Formula  Space group  Case  Method  Migration barrier [eV]
tetragonal TiPtCu  I4mm  titanium vacancy diffusion, path: the easiest  ML-r2SCAN on a learned potential's paths  1.5
triclinic TaAsO<sub>5</sub>  P-1  Ta<sub>i</sub> migration, ion charge: 2, path: the easiest  ML-r2SCAN on a learned potential's paths  2.2
zirconium iron germanide ZrFeGe2  #11  Ge_i diffusion, path: the easiest  ML-r2SCAN on a learned potential's paths  0.4
monoclinic LaYS<sub>3</sub>  P2<sub>1</sub>/m  La<sub>i</sub> migration, ion charge: 2, path: the easiest  ML-HSE06 on a learned potential's paths  1.4
monoclinic MgIrO<sub>4</sub>  P2/c  Mg<sub>i</sub> migration, ion charge: 2, path: the easiest  ML-r2SCAN on a learned potential's paths  0.8
Y2O3  P-3m1  Y migration by the vacancy mechanism, charge: 3, path: the easiest  ML-r2SCAN on a learned potential's paths  2.4
CaSr3Ti4O12  P4/mmm  Ca migration by the vacancy mechanism, charge: 2, path: the easiest  ML-HSE06 on a learned potential's paths  3.5
tetragonal Si<sub>2</sub>CO<sub>6</sub>  I4<sub>1</sub>/amd  carbon vacancy diffusion, ion charge: 3, path: the easiest  ML-HSE06 on a learned potential's paths  2.0
tetragonal Ni<sub>4</sub>PdZn<sub>5</sub>  P4/mmm  Ni<sub>i</sub> migration, path: the easiest  ML-r2SCAN on a learned potential's paths  0.5
Mo3Ga8  C2/m  Ga migration by the vacancy mechanism, path: the easiest  ML-r2SCAN on a learned potential's paths  0.7
orthorhombic RbAgCO<sub>3</sub>  Ibca  silver vacancy diffusion, ion charge: 2, path: the easiest  ML-r2SCAN on a learned potential's paths  0.7
Bi2Te3  R-3m  Te migration by the vacancy mechanism, charge: -2, path: the easiest  ML-r2SCAN+rVV10 on a learned potential's paths  1.2
cubic SrTiO<sub>3</sub>  Pm-3m  oxygen vacancy diffusion, ion charge: -2, path: the easiest  ML-r2SCAN on a learned potential's paths  0.5
CdMg4Se5  R3m  Mg migration by the vacancy mechanism, charge: 2, path: the easiest  ML-r2SCAN on a learned potential's paths  0.9
cubic Fe<sub>3</sub>Mg  Pm-3m  iron vacancy diffusion, path: the easiest  ML-r2SCAN on a learned potential's paths  0.7
Fe5NiB2  I4/mcm  B migration by the interstitial mechanism, path: the easiest  ML-r2SCAN on a learned potential's paths  1.2